crystal  symmetry  method  result
Li3TaNb2W3N12  P-1, #2  ML-HSE06  clamped-ion dielectric permittivity ε(∞) 8.3
TbHo3H8Br4O8  P2/m, #10  ML-r2SCAN and r2SCAN+rVV10  clamped-ion dielectric permittivity ε(∞) 3.30
Mn2Zr3O8  P4332, #212  ML-r2SCAN+U and HSE06  clamped-ion dielectric permittivity ε(∞) 3.82
Ba7P3C6F35  Cm, #8  ML-r2SCAN  clamped-ion dielectric permittivity ε(∞) 2.15
UO3  P212121  ML-r2SCAN  ion-clamped dielectric constant (r²SCAN) 5.37
Hf3ZrSn4N8  I-42d, #122  ML-r2SCAN  ion-clamped dielectric constant (r²SCAN) 11.1
Cr5O12  P-6, #174  ML-r2SCAN+U and HSE06  clamped-ion dielectric permittivity ε(∞) 4.45
Mg2BaN2  I4/mmm, #139  ML-HSE06  clamped-ion dielectric permittivity ε(∞) 5.81
Sr2Zr3C2O11  P2, #3  ML-r2SCAN  clamped-ion dielectric permittivity ε(∞) 3.71
CuScS2  C2/m, #12  ML-r2SCAN  clamped-ion dielectric permittivity ε(∞) 9.0
NiThO3  Pnma  ML-r2SCAN  ion-clamped dielectric constant (r²SCAN) 5.31
EuAlTeO6  P-31c, #163  ML-PBEsol+U  clamped-ion dielectric permittivity ε(∞) 4.14
Li2CoGeO4  Pna21, #33  ML-HSE06  clamped-ion dielectric permittivity ε(∞) 3.04
GeSn2Se6  C2, #5  ML-r2SCAN  ion-clamped dielectric constant (r²SCAN) 7.26
Li6Mg3I8Cl4  Cmmm, #65  ML-r2SCAN  clamped-ion dielectric permittivity ε(∞) 3.55
Cs3Rb2Na3W2O10  C2/m, #12  ML-r2SCAN  clamped-ion dielectric permittivity ε(∞) 2.80
Zn2InPSe2  P3m1, #156  ML-r2SCAN  ion-clamped dielectric constant (r²SCAN) 7.40
BaHf4(AsO4)6  R-3, #148  ML-r2SCAN  clamped-ion dielectric permittivity ε(∞) 3.03
Na5SiAs3  I41/a  ML-r2SCAN  clamped-ion dielectric permittivity ε(∞) 6.79
La2SnO4  P42/ncm, #138  ML-r2SCAN  clamped-ion dielectric permittivity ε(∞) 5.07
Rb2Tl2Re3TcO16  I-4  ML-HSE06, on the structure from r2SCAN  high-frequency dielectric constant (HSE06) 2.80
Bi7RhGeO8  P21/m, #11  ML-HSE06  clamped-ion dielectric permittivity ε(∞) 7.97
Rb3HgI5  Pbca, #61  ML-r2SCAN  clamped-ion dielectric permittivity ε(∞) 3.43
NaLaMgTeO6  P21/m, #11  ML-HSE06  clamped-ion dielectric permittivity ε(∞) 3.45